Output of a DFT surrogate

ML-HSE06 on a learned potential's paths run on CdAl4P4Se (I-4), Al migration by the vacancy mechanism, charge: 1, path: the easiest finished: migration barrier = 1.56 eV
ML-r2SCAN on a learned potential's paths run on Ba3V2S8 (R-3m), Ba migration by the vacancy mechanism, charge: 2, path: the easiest finished: migration barrier = 0.90 eV
ML-r2SCAN on a learned potential's paths run on CuSc2Ti5O14 (P-1), O migration by the vacancy mechanism, charge: -2, path: the easiest finished: migration barrier = 0.82 eV
ML-HSE06 on a learned potential's paths run on Gd2OTe2 (P4/nmm), oxygen vacancy (V_O) diffusion, ion charge: -2, path: the easiest finished: migration barrier = 1.23 eV